Q: What does ML-HSE06 + spin-orbit coupling give for the interface of In0.375Ga0.625As0.875Sb0.125 with In0.6875Ga0.3125P grown on In0.25Al0.75As(001) (remark: this method failed a lab check)?
A: The CBO (second layer relative to the first layer) is 0.34 eV.

Task: estimate the ML-r2SCAN+rVV10 result for amorphous Y0.57Ti0.23Si0.2O1.72 (remark: a learned potential made the glass).
Answer: formation energy per atom -3.60 eV/atom